Estimates, from a fitted model

For each compound: ML-estimated volume per atom V₀ [Å³ per atom]; ML-estimated formation enthalpy [eV per atom]; ML-estimated thermal conductivity k [W/m·K]; ML-estimated highest optical phonon frequency [cm⁻¹]; ML-estimated incompressibility [GPa]
Cmcm SrYAgSe2O | 21.3, -2.14, 1.14, 376, 65
Mg3Y0.6Pr0.4 | 25.1, -0.15, 26.9, 261, 42.3
MoS2O9 | 13.83, -1.50, 2.92, 1430, 18.4
K0.4Cs1.6Sb8Se3 | 35.0, -0.38, 0.62, 216, 18.9
NbPdTe | 19.50, -0.41, 5.2, 215, 108
K2LaV2O7 | 16.13, -2.79, 1.64, 919, 46.0
CuC5BrNClF4 | 16.00, -0.59, 1.35, 1862, 11.9
KCuB3O6 | 11.74, -2.31, 3.91, 1562, 46.4
Ba3TmB2.85La0.15O9 | 14.11, -3.27, 1.79, 1301, 85
Mn0.978Fe0.016Mg0.0036Zn0.0024CO3 | 10.29, -1.84, 4.30, 1438, 112
AgC6OF5 | 12.75, -0.77, 1.28, 1894, 14.3
Mg1.8Zn0.2Si | 20.9, -0.22, 4.06, 309, 56
Er0.6Pr0.4Sb | 29.9, -1.23, 9.4, 163, 63
NiNbO2 | 11.26, -1.96, 13.1, 664, 182
Li4PH6N6I5O2 | 18.17, -0.61, 1.18, 2779, 12.9
SiH6SI2NCl3 | 20.5, -0.68, 0.72, 2535, 9.5
SmCo4P2 | 13.24, -0.80, 4.90, 397, 165
K3La(AsO4)2 | 16.06, -2.33, 1.62, 877, 53
CsFeO2 | 18.61, -1.79, 3.13, 708, 59
Sr2FeBiO6 | 13.23, -2.18, 2.88, 681, 141
Li8HfW6O24 | 11.47, -2.47, 2.17, 957, 79
DyCu2Bi2Se2O4 | 16.67, -1.51, 1.41, 500, 65
Na2Ni3P3HO12 | 10.66, -2.12, 3.21, 1618, 85
Ta2P3 | 16.03, -0.82, 8.1, 454, 176
Ce3O4 | 16.15, -3.70, 3.14, 397, 109
C7H2Ag2S6 | 16.13, 0.23, 1.36, 2775, 15.0
Li2HoMn3O8 | 9.81, -2.42, 2.79, 685, 155
P4/mmm K2Pt0.98Cd0.02Br4 | 34.0, -1.35, 0.80, 240, 12.9
P-43m Fe3ZnSe4 | 21.6, -0.48, 4.28, 260, 48.9
Se3Au2S3F12 | 17.77, -1.28, 0.91, 755, 13.3
BaSr2NiSi2O8 | 13.46, -3.04, 2.21, 1008, 100
Rb3MoNa4N4O2 | 18.44, -0.82, 1.38, 1071, 32.8